| Compound | Method | Remark | Result |
|---|---|---|---|
| In0.625Ga0.375As0.5625P0.4375/InP on In0.5Al0.5As(001) | ML-HSE06 + SOC | this method failed a lab check | conduction band offset of InP with respect to In₀.₆₂₅Ga₀.₃₇₅As₀.₅₆₂₅P₀.₄₃₇₅ 0.2 eV |
| interface of GaAs with Al₀.₅Ga₀.₅As₀.₈₇₅P₀.₁₂₅, strained to AlP (001) | ML-HSE06 + SOC | this method failed a lab check | conduction band offset of Al₀.₅Ga₀.₅As₀.₈₇₅P₀.₁₂₅ with respect to GaAs -0.2 eV |
| AlAs0.5625Sb0.4375/GaAs0.8125P0.1875 on GaAs(001) | ML-HSE06 + SOC | this method failed a lab check | conduction band offset of GaAs₀.₈₁₂₅P₀.₁₈₇₅ with respect to AlAs₀.₅₆₂₅Sb₀.₄₃₇₅ 0.1 eV |
| interface of Mg₀.₅₆₂₅Cd₀.₄₃₇₅S with Hg₀.₀₆₂₅Mg₀.₉₃₇₅S₀.₈₁₂₅Se₀.₁₈₇₅, strained to GaAs (001) | ML-HSE06 + SOC | this method failed a lab check | conduction band offset of Hg₀.₀₆₂₅Mg₀.₉₃₇₅S₀.₈₁₂₅Se₀.₁₈₇₅ with respect to Cd₀.₄₃₇₅Mg₀.₅₆₂₅S 0.3 eV |
| interface of Cd₀.₀₆₂₅Zn₀.₉₃₇₅Te with Hg₀.₆₈₇₅Zn₀.₂₅Cd₀.₀₆₂₅Se, strained to ZnTe (001) | ML-HSE06 + SOC | this method failed a lab check | conduction band offset of Hg₀.₆₈₇₅Zn₀.₂₅Cd₀.₀₆₂₅Se with respect to Zn₀.₉₃₇₅Cd₀.₀₆₂₅Te -1.6 eV |
| In0.4375Al0.5625As/AlAs on In0.375Ga0.625As(110) | ML-HSE06 + SOC | this method failed a lab check | conduction band offset of AlAs with respect to In₀.₄₃₇₅Al₀.₅₆₂₅As 0.1 eV |
| interface of In₀.₁₈₇₅Al₀.₈₁₂₅As₀.₆₈₇₅P₀.₃₁₂₅ with AlSb₀.₃₁₂₅As₀.₆₈₇₅, strained to In₀.₃₇₅Ga₀.₆₂₅As (001) | ML-HSE06 + SOC | this method failed a lab check | conduction band offset of AlAs₀.₆₈₇₅Sb₀.₃₁₂₅ with respect to In₀.₁₈₇₅Al₀.₈₁₂₅As₀.₆₈₇₅P₀.₃₁₂₅ 0.2 eV |
| interface of In₀.₁₂₅Al₀.₈₁₂₅Ga₀.₀₆₂₅As with Al₀.₁₈₇₅In₀.₈₁₂₅P, strained to In₀.₃₁₂₅Ga₀.₆₈₇₅As (001) | ML-HSE06 + SOC | this method failed a lab check | conduction band offset of In₀.₈₁₂₅Al₀.₁₈₇₅P with respect to In₀.₁₂₅Al₀.₈₁₂₅Ga₀.₀₆₂₅As -0.2 eV |
| In0.1875Ga0.8125As/In0.25Al0.25Ga0.5As on GaAs(110) | ML-HSE06 + SOC | this method failed a lab check | conduction band offset of In₀.₂₅Al₀.₂₅Ga₀.₅As with respect to In₀.₁₈₇₅Ga₀.₈₁₂₅As 0.2 eV |
| interface of Ga₀.₈₇₅In₀.₁₂₅As with ZnSe, strained to GaAs (001) | ML-HSE06 + SOC | this method failed a lab check | conduction band offset of ZnSe with respect to In₀.₁₂₅Ga₀.₈₇₅As 0.3 eV |
| interface of Ga₀.₈₇₅In₀.₁₂₅N with In₀.₂₅Al₀.₄₃₇₅Ga₀.₃₁₂₅N, strained to GaN (0001) | ML-HSE06 + SOC | this method failed a lab check | conduction band offset of In₀.₂₅Al₀.₄₃₇₅Ga₀.₃₁₂₅N with respect to In₀.₁₂₅Ga₀.₈₇₅N 0.2 eV |
| interface of Al₀.₆₈₇₅Ga₀.₃₁₂₅As₀.₆₈₇₅P₀.₃₁₂₅ with Zn₀.₀₆₂₅Cd₀.₃₇₅Mg₀.₅₆₂₅S, strained to GaAs (110) | ML-HSE06 + SOC | this method failed a lab check | conduction band offset of Zn₀.₀₆₂₅Cd₀.₃₇₅Mg₀.₅₆₂₅S with respect to Al₀.₆₈₇₅Ga₀.₃₁₂₅As₀.₆₈₇₅P₀.₃₁₂₅ -0.3 eV |
| interface of Al₀.₃₁₂₅In₀.₆₈₇₅As with GaSb, strained to GaAs (001) | ML-HSE06 + SOC | this method failed a lab check | conduction band offset of GaSb with respect to In₀.₆₈₇₅Al₀.₃₁₂₅As 0.3 eV |
| interface of GaP with Ga₀.₁₂₅In₀.₈₇₅P, strained to AlP (001) | ML-HSE06 + SOC | this method failed a lab check | conduction band offset of In₀.₈₇₅Ga₀.₁₂₅P with respect to GaP -0.4 eV |
| GaAs0.5Sb0.5/AlAs0.3125P0.1875Sb0.5 on GaAs(001) | ML-HSE06 + SOC | this method failed a lab check | conduction band offset of AlAs₀.₃₁₂₅P₀.₁₈₇₅Sb₀.₅ with respect to GaAs₀.₅Sb₀.₅ -0.2 eV |
| interface of Al₀.₁₂₅Ga₀.₈₇₅P₀.₆₈₇₅Sb₀.₃₁₂₅ with Ge, strained to Si (110) | ML-HSE06 + SOC | this method failed a lab check | conduction band offset of Ge with respect to Al₀.₁₂₅Ga₀.₈₇₅P₀.₆₈₇₅Sb₀.₃₁₂₅ 0.0 eV |
| ZnS0.875Se0.125/Al0.625Ga0.375P on AlP(001) | ML-HSE06 + SOC | this method failed a lab check | conduction band offset of Al₀.₆₂₅Ga₀.₃₇₅P with respect to ZnS₀.₈₇₅Se₀.₁₂₅ -0.2 eV |
| In0.3125Al0.6875As0.6875Sb0.3125/In0.625Ga0.375As on InP(001) | ML-HSE06 + SOC | this method failed a lab check | conduction band offset of In₀.₆₂₅Ga₀.₃₇₅As with respect to In₀.₃₁₂₅Al₀.₆₈₇₅As₀.₆₈₇₅Sb₀.₃₁₂₅ -1.0 eV |
| interface of InSb with Al₀.₇₅In₀.₂₅As, strained to GaAs (001) | ML-HSE06 + SOC | this method failed a lab check | conduction band offset of In₀.₂₅Al₀.₇₅As with respect to InSb 0.6 eV |
| Al0.3125Ga0.6875N/Mg0.375Zn0.625O on GaN(0001) | ML-HSE06 + SOC | this method failed a lab check | conduction band offset of Mg₀.₃₇₅Zn₀.₆₂₅O with respect to Al₀.₃₁₂₅Ga₀.₆₈₇₅N -0.2 eV |
| Zn0.8125Cd0.1875S0.25Se0.75/In0.375Al0.625As on GaAs(110) | ML-HSE06 + SOC | this method failed a lab check | conduction band offset of In₀.₃₇₅Al₀.₆₂₅As with respect to Zn₀.₈₁₂₅Cd₀.₁₈₇₅S₀.₂₅Se₀.₇₅ 0.3 eV |
| interface of ZnSe with Cd₀.₉₃₇₅Hg₀.₀₆₂₅Se, strained to CdSe (110) | ML-HSE06 + SOC | this method failed a lab check | conduction band offset of Hg₀.₀₆₂₅Cd₀.₉₃₇₅Se with respect to ZnSe -0.3 eV |
| interface of AlSb₀.₁₂₅P₀.₈₇₅ with GaAs, strained to InP (001) | ML-HSE06 + SOC | this method failed a lab check | conduction band offset of GaAs with respect to AlP₀.₈₇₅Sb₀.₁₂₅ 0.0 eV |
| interface of AlSb₀.₇₅As₀.₂₅ with InP, strained to GaSb (001) | ML-HSE06 + SOC | this method failed a lab check | conduction band offset of InP with respect to AlAs₀.₂₅Sb₀.₇₅ -0.8 eV |